Machine-learning estimates, not calculations

the ZrNi₃(10-10)/RbPrSe₂(10-11) interface was studied in ML-predicted r2SCAN+rVV10 (remark: this method failed a lab check: work of separation), where its work of separation W_sep equals 1.1 J m⁻².